These notes report only estimates from a machine-learned model of what the named methods would give, not calculations or measurements. Some random noise has been added.

For CuAu(101) on FeB-structured TiSi(210) with 8.9e14 O atoms per square centimetre trapped beneath the film (remark: this method has passed no lab check, and failed one on pairs that react), estimated r²SCAN+rVV10 gives the relaxed film-substrate work of separation as about 0.6 J/m².
System: Cu(001) in contact with shcherbinaite-structured V2O5(001) across an interface containing N at a coverage of 0.55 ML (remark: this method failed a lab check: a work of adhesion's change between two substrates); functional: estimated r²SCAN+rVV10; relaxed adhesion energy (work per area to split the interface, minimized over which surface keeps the impurity): 0.45 J/m².
We report the estimated r²SCAN+rVV10 film-substrate work of separation (including relaxation, with the impurity remaining on the surface where it is more stable) for In(101)/V-terminated aluminium diboride-structured VB2(0001) with Ti at a dose of 1.3e15 cm^-2 between film and substrate (remark: this method has passed no lab check, and failed one on pairs that react) as 2.40 J/m².
In the estimated r²SCAN+rVV10 description of the Ir(111)/spinel-structured ZnGa2O4(001) boundary decorated with 3.6 S atoms per square nanometre (remark: this method failed a lab check: a work of adhesion's change between two substrates), the interfacial work of separation (both surfaces relaxed, impurity retained by the one that binds it more strongly) is 0.56 J/m².
The short answer is that the estimated DFT-r2SCAN relaxed adhesion energy (work per area to split the interface, minimized over which surface keeps the impurity) for Ga(010) in contact with ZrO2(110) (polar orthorhombic hafnia type) across an interface containing Mg at a coverage of 0.42 ML (remark: not checked against measurements) is 1.37 J/m².
Entry for Pb(001) deposited over Zr at 7.3 atoms per nm² on lithium niobate-structured LiNbO3(11-20) (remark: not checked against measurements): estimated DFT-r2SCAN work of separation (relaxed, with the impurity staying on whichever surface gives the lower energy) = 0.9 J/m².
With estimated DFT-r2SCAN, the relaxed work of separation for Mo(110)/FeSi-structured CoSi(110) with an amount of C equivalent to 0.67 ML between film and substrate (remark: not checked against measurements) is 2.43 J/m².
Checked the estimated DFT-r2SCAN work of separation after relaxation for a film of Cu(001) on CrB-structured TaB(111) with H at a dose of 4.3e14 cm^-2 at the interface (remark: not checked against measurements) and got 2.80 J/m².
Note that the estimated r²SCAN+rVV10 work of adhesion (energy per area to part the interface into relaxed surfaces, leaving the impurity where the energy is lower) for Al3Sc(111) on fluorite-structured CaF2(111) with a sheet density of 6.7e14 N atoms per cm² where the two meet (remark: this method failed a lab check: a work of adhesion's change between two substrates) is 0.66 J/m².
According to estimated DFT-r2SCAN, the interfacial work of separation for W(110)/Ta-terminated TaN(0001) (tungsten carbide type) with H at a dose of 1.1e15 cm^-2 between film and substrate (remark: not checked against measurements) equals 3.8 J/m².
Estimated r²SCAN+rVV10 | the K(110)/rock salt-structured TiC(110) interface after the addition of 12.6 atoms of O per square nanometre (remark: this method has passed no lab check, and failed one on pairs that react) | relaxed separation work | 1.8 J/m²
Question: For TiO2-terminated cubic perovskite-structured BaTiO3(001) coated with Cd(0001), with 13.7 atoms/nm² of O at the boundary (remark: not checked against measurements), what is the relaxed film-substrate work of separation in estimated DFT-r2SCAN? Answer: about 0.3 J/m².
Here the relaxed separation work for Au(111) bonded to Mo-terminated CuAl2-structured Mo2B(001) with O at an areal density of 12.3 nm^-2 in between (remark: this method has passed no lab check, and failed one on pairs that react) is given by estimated r²SCAN+rVV10 as about 0.7 J/m².
As for an interface holding Al at a coverage of 1.21 ML between In(101) and Hf-terminated orthorhombic perovskite-structured SrHfO3(101) (remark: not checked against measurements), the interfacial work of separation (both surfaces relaxed, impurity retained by the one that binds it more strongly) with estimated DFT-r2SCAN comes out at 1.0 J/m².
Evaluating the work of adhesion (energy per area to part the interface into relaxed surfaces, leaving the impurity where the energy is lower) for the CuAu(101)/TiSi2(111) (C54 type) stack with O at an areal density of 1.5 nm^-2 between the layers (remark: this method has passed no lab check, and failed one on pairs that react) with estimated r²SCAN+rVV10 gives 2.31 J/m².
For the work of adhesion (energy per area to part the interface into relaxed surfaces, leaving the impurity where the energy is lower) of the Bi(0001)/MgB-terminated aluminium diboride-structured MgB2(10-14) interface after the addition of an amount of F equivalent to 1.00 ML (remark: not checked against measurements), estimated DFT-r2SCAN yields 0.1 J/m².
Estimated DFT-r2SCAN puts the impurity-modified work of separation for Sn(100) on Sc-terminated aluminium diboride-structured ScB2(0001) with H at a dose of 1.4e15 cm^-2 between them (remark: not checked against measurements) at about 0.5 J/m².
If estimated r²SCAN+rVV10 is used for an interface holding 11.7 atoms of F per square nanometre between Ca(001) and WC-terminated ζ-Fe2N-structured W2C(110) (remark: this method has passed no lab check, and failed one on pairs that react), the resulting film-substrate work of separation (including relaxation, with the impurity remaining on the surface where it is more stable) is 2.71 J/m².
